Learned estimates of DFT results

Q: What does ML-r2SCAN+rVV10 shifted to the HSE06 gap give for La3Ce3C2Br10 (C2/c, monoclinic)?
A: The estimated absorption threshold measured from the band-gap energy is 0.07 eV.

Task: estimate the ML-r2SCAN shifted to the HSE06 gap result for La4Y9Bi3S24 (Cmc21, orthorhombic).
Answer: estimated absorption threshold measured from the band-gap energy 0.35 eV

Q: What does ML-r2SCAN+rVV10 shifted to the HSE06 gap give for KPaTe2Br (C2, monoclinic)?
A: The estimated absorption threshold measured from the band-gap energy is 0.17 eV.

Task: estimate the ML-r2SCAN+rVV10 shifted to the HSE06 gap result for Rb3AsTe3 (C2/c, monoclinic).
Answer: estimated absorption threshold measured from the band-gap energy 0.09 eV

Q: What does ML-r2SCAN shifted to the HSE06 gap give for Mg2CdS3 (Cc)?
A: The estimated absorption threshold measured from the band-gap energy is 0.03 eV.

Q: What does ML-r2SCAN shifted to the HSE06 gap give for NaCoN (Pnma, orthorhombic)?
A: The estimated absorption threshold measured from the band-gap energy is 0.10 eV.

Task: estimate the ML-r2SCAN shifted to the HSE06 gap result for K2ScRhS4 (P2/m, monoclinic).
Answer: estimated absorption threshold measured from the band-gap energy 0.36 eV

Q: What does ML-r2SCAN+rVV10 shifted to the HSE06 gap give for Fr2KSn2Br7 (I4/mmm, tetragonal)?
A: The estimated absorption threshold measured from the band-gap energy is 0.00 eV.

Q: What does ML-r2SCAN+rVV10 shifted to the HSE06 gap give for CH8BNaN2O (C2/c)?
A: The estimated absorption threshold measured from the band-gap energy is 0.19 eV.

Task: estimate the ML-r2SCAN+U shifted to the HSE06 gap result for ZrVO4 (P2/c).
Answer: estimated absorption threshold measured from the band-gap energy 0.20 eV

Q: What does ML-r2SCAN shifted to the HSE06 gap give for Ba2ZnB2O6 (C2/m, monoclinic)?
A: The estimated absorption threshold measured from the band-gap energy is 0.62 eV.

Task: estimate the ML-r2SCAN+rVV10 shifted to the HSE06 gap result for C30H39Pu3O7 (P1).
Answer: estimated absorption threshold measured from the band-gap energy 0.06 eV

Task: estimate the ML-r2SCAN+rVV10 shifted to the HSE06 gap result for ruthenium(II) bromide (Pnna, orthorhombic).
Answer: estimated absorption threshold measured from the band-gap energy 0.10 eV

Task: estimate the ML-r2SCAN+U shifted to the HSE06 gap result for Gd2VO5 (Pnma, orthorhombic).
Answer: estimated absorption threshold measured from the band-gap energy 0.14 eV

Q: What does ML-r2SCAN shifted to the HSE06 gap give for YGa4O18F (C2/m, monoclinic)?
A: The estimated absorption threshold measured from the band-gap energy is 0.15 eV.

Task: estimate the ML-r2SCAN shifted to the HSE06 gap result for SrPb(CO3)2 (C2/c).
Answer: estimated absorption threshold measured from the band-gap energy 0.15 eV

Q: What does ML-r2SCAN shifted to the HSE06 gap give for Cs2MnTe3O12 (C2/m, monoclinic)?
A: The estimated absorption threshold measured from the band-gap energy is 0.44 eV.

Task: estimate the ML-r2SCAN shifted to the HSE06 gap result for CaPbZn2F8 (I-4, tetragonal).
Answer: estimated absorption threshold measured from the band-gap energy 0.14 eV

Task: estimate the ML-r2SCAN shifted to the HSE06 gap result for ZnW2O7 (P-1).
Answer: estimated absorption threshold measured from the band-gap energy 0.24 eV

Q: What does ML-r2SCAN+U shifted to the HSE06 gap give for Rb3In2CoO6 (C2/m, monoclinic)?
A: The estimated absorption threshold measured from the band-gap energy is 0.16 eV.

Task: estimate the ML-r2SCAN+U shifted to the HSE06 gap result for K3Na3Mn2F14 (Cm, monoclinic).
Answer: estimated absorption threshold measured from the band-gap energy 0.19 eV

Task: estimate the ML-r2SCAN+rVV10 shifted to the HSE06 gap result for Sr3AlN3 (Pnma, orthorhombic).
Answer: estimated absorption threshold measured from the band-gap energy 0.28 eV

Task: estimate the ML-r2SCAN+U shifted to the HSE06 gap result for Sr3Co2PdO9 (C2).
Answer: estimated absorption threshold measured from the band-gap energy 0.15 eV

Q: What does ML-r2SCAN shifted to the HSE06 gap give for Ba2CaMg3F12 (R-3m, rhombohedral)?
A: The estimated absorption threshold measured from the band-gap energy is 0.14 eV.

Task: estimate the ML-r2SCAN+rVV10 shifted to the HSE06 gap result for Rb3(TiF6)2F6 (P21/c, monoclinic).
Answer: estimated absorption threshold measured from the band-gap energy 0.05 eV

Task: estimate the ML-r2SCAN+rVV10 shifted to the HSE06 gap result for CsFe2O3 (P42/mnm).
Answer: estimated absorption threshold measured from the band-gap energy 0.09 eV

Q: What does ML-r2SCAN+U shifted to the HSE06 gap give for LiAlCr2V2O8 (Imm2)?
A: The estimated absorption threshold measured from the band-gap energy is 0.12 eV.

Task: estimate the ML-r2SCAN shifted to the HSE06 gap result for rubidium hexafluorohafnate (P-3m1, trigonal).
Answer: estimated absorption threshold measured from the band-gap energy 0.12 eV

Q: What does ML-r2SCAN+rVV10 shifted to the HSE06 gap give for Hf3H3Se2SBr3 (R3m, rhombohedral)?
A: The estimated absorption threshold measured from the band-gap energy is 0.24 eV.

Task: estimate the ML-r2SCAN shifted to the HSE06 gap result for LiCu(SeO4)(OH) (P21/m, monoclinic).
Answer: estimated absorption threshold measured from the band-gap energy 0.08 eV

Task: estimate the ML-r2SCAN shifted to the HSE06 gap + spin-orbit coupling result for Na6TaPb9Br27 (R-3m, rhombohedral).
Answer: estimated absorption threshold measured from the band-gap energy 0.43 eV

Task: estimate the ML-r2SCAN+U shifted to the HSE06 gap result for SrSnVF6 (P21, monoclinic).
Answer: estimated absorption threshold measured from the band-gap energy 0.26 eV